formula & space group & theory & remark & result \\
\hline
C11H10Cl2B2 & P-1 & ML-r2SCAN+rVV10 & - & predicted band gap 3.34 eV \\
hexagonal Ag9 Au4 Ba11 Sn6 & P6/mmm, no. 191 & ML-r²SCAN & - & E_f -0.58 eV/atom \\
film of SrZrO3 (100) (Pm-3m) on C (0001) (P63/mmc) & - & ML-r2SCAN+rVV10 & this method failed a lab check & work of separation 0.45 J m-2 \\
crystalline Mo3HfN4/ZrO2 interface & - & ML-r²SCAN & a learned potential made the glass & work per unit area to separate the interface without relaxation 2.50 J m-2 \\
amorphous Ge12Sb6Te64Se18 & - & ML-r2SCAN+D3 & a learned potential made the glass & energy of formation 0.03 eV/atom \\
amorphous Si0.55Ca0.26Ba0.19O0.68N0.58 & - & ML-r²SCAN & a learned potential made the glass & dielectric constant κ (static) 11.4 \\
HfSiO4 (101) (zircon type) covered by Y (0001) & - & ML-r2SCAN+rVV10 with HSE06 band edges & - & electron Schottky barrier 2.28 eV \\
monoclinic Cl1 F1 O10 Se4 Zn3 & Pm, no. 6 & ML-r2SCAN+U & without LO-TO splitting & highest optical phonon frequency at Γ 869 1/cm \\
amorphous Ge21Si7Se72 & - & ML-r2SCAN+rVV10 & a learned potential made the glass & mass per unit volume 3.93 g/cm³ \\
orthorhombic As2 Ba2 Zn1 & Pnma, no. 62 & ML-r²SCAN & - & clamped-ion permittivity ε∞ computed with the r2SCAN functional 9.5 \\
amorphous Si0.53Al0.37Sr0.1O1.447N0.179 & - & ML-r²SCAN & a learned potential made the glass & energy of formation -2.81 eV/atom \\
amorphous B2Mg2O5 on 4H-SiC & - & ML-r2SCAN with hybrid band edges & a learned potential made the glass; this method failed a lab check & CBO (barrier for electrons) 1.59 eV \\